Estimated by a model fitted to DFT

1. P6/mmm YCu5(10-10) on P63/mmc C(0001): ML-r2SCAN+rVV10 work of separation 0.87 J/m²
2. Hf(0001)/ZrGe2(010) interface: ML-r2SCAN+rVV10 work of separation 4.45 J/m²
3. Ca(100)/ZrGe2(021) interface: ML-r2SCAN+rVV10 work of separation 2 J/m²
4. SrTl(100)/CuAu3(111) interface: ML-r2SCAN+rVV10 work of separation 2.16 J/m²
5. Ho(0001)/SiC(111)A (F-43m) interface: ML-r2SCAN+rVV10 (remark: this method failed a lab check: work of separation) work of separation 4.46 J/m²
6. WSe2(0001)/Sr2NBr(0001) interface: ML-r2SCAN+rVV10 work of separation 0.17 J/m²
7. I41md TaP(101) on Fm-3m PbS(100): ML-r2SCAN+rVV10 (remark: this method failed a lab check: work of separation) work of separation 1.73 J/m²
8. Ho(0001)/AlNbO4(110) interface: ML-r2SCAN+rVV10 (remark: this method failed a lab check: work of separation) work of separation 2.33 J/m²
9. V8N(100)/Cu2O(110) interface: ML-r2SCAN+rVV10 (remark: this method failed a lab check: work of separation) work of separation 4.11 J/m²
10. VIr3(110)/Sm2O2Se(01-11) interface: ML-r2SCAN+rVV10 (remark: this method failed a lab check: work of separation) work of separation 1.97 J/m²
11. Ta(110) in contact with CoO-terminated PtCoO2(01−11) (delafossite type): ML-r2SCAN+rVV10 (remark: this method has passed no lab check, and failed one on pairs that react) work of separation 4.28 J/m²
12. rhombohedral MoS2(0001)/Li2Se(111) interface: ML-r2SCAN+rVV10 work of separation 0.27 J/m²
13. CaMg2As2(10-11)/Rb2P3(111) interface: ML-r2SCAN+rVV10 work of separation 0.49 J/m²
14. P63/mmc Zr(0001) on Pnnm FeP2(010): ML-r2SCAN+rVV10 (remark: this method failed a lab check: work of separation) work of separation 3.92 J/m²
15. TbTe(100)/LiO(10-10) interface: ML-r2SCAN+rVV10 (remark: this method failed a lab check: work of separation) work of separation 1.72 J/m²
16. Sn(110)/SrCaGe(001) interface: ML-r2SCAN+rVV10 (remark: this method failed a lab check: work of separation) work of separation 1.48 J/m²